Learned estimates of DFT results for known or invented materials:

Crystal; Theory; Remark; Electron barrier [eV]
monolayer BiOCl on Rh(110); ML-r²SCAN+rVV10 with HSE06 band edges; this method failed a lab check; -0.22
single-layer PbI2/Ti(11-20); ML-r²SCAN+rVV10 with HSE06 band edges; this method failed a lab check; 1.17
single-layer ZrNCl/RhTe2; ML-r²SCAN+rVV10 with HSE06 band edges; this method failed a lab check; 0.50
single-layer SnS2/ZrSiS; ML-r²SCAN+rVV10 with HSE06 band edges; this method failed a lab check; 0.26
single-layer h-BN/Cu3Au(111); ML-r²SCAN+rVV10 with HSE06 band edges; this method failed a lab check; 3.27
single-layer MoS2/Mo(110); ML-r²SCAN+rVV10 with HSE06 band edges; this method failed a lab check; 0.75
single-layer TiS3/Fe(100); ML-r²SCAN+rVV10 with HSE06 band edges; this method failed a lab check; 0.16
single-layer MoSe2/PdTe2; ML-r²SCAN+rVV10 with HSE06 band edges; this method failed a lab check; 0.92
single-layer BiOBr/Pt3Sn(111); ML-r²SCAN+rVV10 with HSE06 band edges; this method failed a lab check; 0.09
single-layer PtSe2/Ag(111); ML-r²SCAN+rVV10 with HSE06 band edges; this method failed a lab check; 0.73
single-layer BiOCl/HfSiS; ML-r²SCAN+rVV10 with HSE06 band edges; this method failed a lab check; 0.08
single-layer MoS2/As(01-12); ML-r²SCAN+rVV10 with HSE06 band edges; this method failed a lab check; 0.40
single-layer Sb2Te3/Co(10-10); ML-r²SCAN+rVV10 with HSE06 band edges; this method failed a lab check; -0.26
single-layer PdS2/HfN(100); ML-r²SCAN+rVV10 with HSE06 band edges; this method failed a lab check; 0.96
single-layer PdS2/VSe2; ML-r²SCAN+rVV10 with HSE06 band edges; this method failed a lab check; 1.17
monolayer ZrNCl on Rh(100); ML-r²SCAN+rVV10 with HSE06 band edges; this method failed a lab check; 0.16
single-layer antimonene/Pt(110); ML-r²SCAN+rVV10 with HSE06 band edges; this method failed a lab check; 0.96
single-layer PdSe2/PtTe; ML-r²SCAN+rVV10 with HSE06 band edges; this method failed a lab check; 1.10
single-layer BiOCl/Au(110); ML-r²SCAN+rVV10 with HSE06 band edges; this method failed a lab check; -0.09
single-layer h-BN/1T-TaS2; ML-r²SCAN+rVV10 with HSE06 band edges; this method failed a lab check; 3.93
single-layer WSi2N4/Cu(111); ML-r²SCAN+rVV10 with HSE06 band edges; this method failed a lab check; 1.23
single-layer h-BN/NiSi2(110); ML-r²SCAN+rVV10 with HSE06 band edges; this method failed a lab check; 3.38
single-layer SnO/As(0001); ML-r²SCAN+rVV10 with HSE06 band edges; this method failed a lab check; 2.04
single-layer h-BN/Re(0001); ML-r²SCAN+rVV10 with HSE06 band edges; this method failed a lab check; 2.15